ML estimates for known or invented materials (not simulated directly).

formula  symmetry  system  method  remark  result
ordered Cd0.25Zn0.75Se  Pmn21  -  ML-hybrid DFT (HSE06)  -  predicted band gap Eg 2.20 eV
amorphous germanium-silicon-sulfur (37 at.% Ge, 7 at.% Si and 56 at.% S)  -  -  ML-r2SCAN+D3  a learned potential made the glass  predicted bandgap without tail states 2.02 eV
Ca10Zr8Sn9Au2  Pm  -  ML-DFT (r2SCAN)  -  formation energy from the elements -0.66 eV per atom
BiAl0.5Sc0.5O3/Ba0.5Ca0.5Hf0.25Ti0.75O3 heterojunction grown on PrScO3(001)  -  -  an ML model of a dielectric-dependent hybrid + SOC  this method failed a lab check  conduction-band edge of Ba0.5Ca0.5Hf0.25Ti0.75O3 above that of BiAl0.5Sc0.5O3 -0.42 eV
OPtSe  P1  -  ML-hybrid DFT (HSE06)  -  high-frequency dielectric constant ε∞ 10.8
CrFe5SbAs2  P-62m  -  ML-DFT (r2SCAN)  -  K0 96 GPa
NPtV2  R-3m  vanadium–platinum anti-site defect pair, charge: 0  ML-DFT (r2SCAN)  -  site-exchange energy for two neighboring atoms 2.63 eV
hexagonal MoS2 (0001)/orthorhombic Si2N2O (110)  -  -  ML-r2SCAN+rVV10 with HSE06 band edges  -  valence-band edge of MoS2 above that of Si2N2O 1.24 eV
Ru5Se2  C2/c  (11-1) surface  ML-r2SCAN+rVV10  -  workfunction 4.62 eV
PV7  Pm-3  (210)-oriented surface  ML-DFT (r2SCAN)  -  workfunction 4.08 eV
largely disordered AlPt on amorphous HfSiO4  -  -  ML-DFT (r2SCAN)  a learned potential made the glass; this method failed a lab check  effective work function (EWF) 4.32 eV
MnNi2O11P3  P4/nmm  -  ML-hybrid DFT (HSE06)  -  high-frequency dielectric constant ε∞ 3.42